tetragonal TaWIr2 (No. 123) by ML-DFT-r2SCAN -> localized surface plasmon resonance quality factor −ε1/ε2 at 633 nm 0.00
trigonal MgTm4Te7 (No. 164) by ML-r2SCAN+rVV10 -> average speed of sound 1.91 km/s
orthorhombic Sc4GeS2 (No. 63) by ML-DFT-r2SCAN -> reflectivity (550 nm) 40.2 %
GdTcSbO6 (P312), at 300 K by ML-r2SCAN+U -> phonon frequency below which 50% of the heat is carried 68.4 cm-1
rhombohedral Sc2Se2S (No. 160), at T = 300 K by ML-r2SCAN+rVV10 -> phonon frequency below which 90% of the heat is carried 141 cm-1
tetragonal ordered KVI0.75Br2.25 (No. 81) by ML-r2SCAN+U+rVV10 -> estimated Eg^SOC 2.80 eV
monoclinic La6CI2P3 (No. 12) by ML-DFT-r2SCAN -> ε2 at 1.5 eV excluding the intraband (Drude) term 2.57
rhombohedral Ba2VMg (No. 160) by ML-r2SCAN+rVV10 -> DOS spin polarization at EF -1 %
trigonal Y9In3C2 (No. 164) by ML-DFT-r2SCAN -> compressional wave velocity 4.93 km/s
rhombohedral ScF (No. 166) by ML-DFT-r2SCAN -> CIELAB lightness L* 64.7
orthorhombic LaIrGeSi (No. 63) by ML-DFT-r2SCAN -> ε2 at 5 eV excluding the intraband (Drude) term 9.2
rhombohedral TlAg(HfO3)2 (No. 148) by ML-DFT-r2SCAN -> estimated Eg^SOC 1.49 eV
cubic AlAs (No. 216), Sn-on-Al substitution by ML-DFT-HSE06 (remark: further charges may be stable) -> E_CBM - E(+1/0) 0.08 eV
orthorhombic Ca2Ir2Al (No. 71) by ML-DFT-r2SCAN -> localized surface plasmon resonance quality factor −ε1/ε2 at 633 nm 0.05
monoclinic ZnAl2VO6 (No. 15) by ML-r2SCAN+U shifted to the HSE06 gap -> direct absorption coefficient at 589 nm 0.0 per μm
tetragonal U(As2S6)2(100) surface (No. 88) by ML-r2SCAN+rVV10 -> mean of the two principal surface stresses (tension positive) 0.15 N/m